Estimates for ideal, clean interfaces

Task: estimate the surrogate r2SCAN+rVV10 result for P-3m1 Sc2C(0001) on P4/mbm KAlF4(102) (remark: this method failed a lab check: work of separation).
Answer: ideal work of separation (W_sep) 0.6 J/m²

Task: estimate the surrogate r2SCAN+rVV10 result for the Pt(111)/Ti2AlC(0001) interface.
Answer: ideal work of separation (W_sep) 6.14 J/m²

Q: What does surrogate r2SCAN+rVV10 give for the ZrN(100)/AlGaAs2(112) [zincblende (110)] interface (remark: this method failed a lab check: work of separation)?
A: The ideal work of separation (W_sep) is 1.29 J/m².

Q: What does surrogate r2SCAN+rVV10 give for the V3S(100)/MnAs(10-10) interface?
A: The ideal work of separation (W_sep) is 2.53 J/m².